a-SiO2/a-HfO2 (oxide layer: 50% Mo + 50% P) was studied in ML-DFT (r2SCAN) (remark: a learned potential made the glass; this method failed a lab check; the HfO2 is largely crystalline), where its change in threshold voltage equals -0.358 V.
Within ML-r2SCAN+rVV10 with HSE06 band edges, Pt3Sn (111)/scheelite-structured BaWO4 (001) is found to have an electron injection barrier of 2.59 eV.
Within ML-r2SCAN+rVV10 with HSE06 band edges, I4/mmm Ba2HfS4(110) on Fm-3m AgBr(110) is found to have a valence band discontinuity ΔEv (positive if higher in Ba2HfS4) of 0.01 eV.
TeP2 in Pa-3 was studied in ML-DFT (r2SCAN), where its E_f equals 0.21 eV per atom.
rhombohedral RbPrSe2 (10-14)/orthorhombic Gd3NbO7 (111) was studied in ML-r2SCAN+rVV10 with HSE06 band edges (remark: 4f levels left out), where its valence band discontinuity ΔEv (positive if higher in RbPrSe2) equals 1.83 eV.
a two-layer VO(OH)2 slab was studied in ML-r2SCAN+rVV10 (remark: this method failed a lab check), where its work of separation equals 0.933 J m-2.
Within ML-DFT (r2SCAN), Ca7Al2In9Ge16 in Im-3m is found to have an ωp of 3.05 eV.
An As antisite on the Se site in IrGa2AsSe2 in I-4m2 was studied in ML-hybrid DFT (HSE06) (remark: further charges may be stable), where its (0/−) CTL above the VBM equals 0.20 eV.
the interface between ErBi and Ga2AsSb (001) was studied in ML-DFT (r2SCAN), where its interface energy equals 0.07 J m-2.
Within an ML model of a learned potential, amorphous Al47Sb30La23 oxide is found to have a mass density of 4.44 g/cm^3.
Within ML-DFT (r2SCAN), CsSr14Zn3In6Au6 in I4/mmm is found to have a shear modulus of 15.5 GPa.
Within ML-r2SCAN+rVV10, the (100) surface of Co3FeSe4 in P-43m is found to have a surface energy γ of 0.58 J m-2.